ML-r2SCAN+rVV10 gives V3In6Ga6Se2 [P321, no. 150] a formation energy of -0.21 eV per atom.

an ML model of a dielectric-dependent hybrid+SOC predicts that the interface of SrSnO3 with KTaO3, coherently strained to (001)-oriented SrZrO3 (remark: this method failed a lab check) has a hole barrier from the first layer into the second of -0.56 eV.